Rough figures, taken from calculations and perturbed at random.

The value we adopt for the approximate r²SCAN bulk-to-interface segregation energy ΔE_seg (In0.5Ga0.5As bulk reference) of N incorporated on As or P sites at the In0.5Ga0.5As/InP(001) heterojunction interface (1.43×10¹⁴ per cm²) is -0.10 eV.
The bulk-to-interface segregation energy ΔE_seg (Si0.25Ge0.75 bulk reference) for Li in an interfacial interstitial site of the Ge-on-Si0.25Ge0.75(001) heterostructure (1.59×10¹⁴ per cm²) (remark: the alloy is an ordered stand-in), according to approximate r²SCAN, is about 0.03 eV.
The approximate r²SCAN value of the bulk-to-interface segregation energy ΔE_seg (GaN bulk reference) for Mg in place of Al or Ga at the interface of AlN on GaN(0001) (2.85×10¹⁴ per cm²) is 0.0 eV.
Using approximate HSE06, we find that the bulk-to-interface segregation energy ΔE_seg (In0.5Al0.5As bulk reference) for Sn substituting for Al, Ga or In at the In0.5Al0.5As/In0.5Ga0.5As(001) interface (1.44×10¹⁴ per cm²) is -0.04 eV.
Here the bulk-to-interface segregation energy ΔE_seg (In0.25Ga0.75N bulk reference) for Cd incorporated on Ga or In sites at the In0.25Ga0.75N/GaN(0001) heterojunction interface (2.85×10¹⁴ per cm²) (remark: a nearly equal site gives another shift) is given by approximate HSE06 as -0.02 eV.
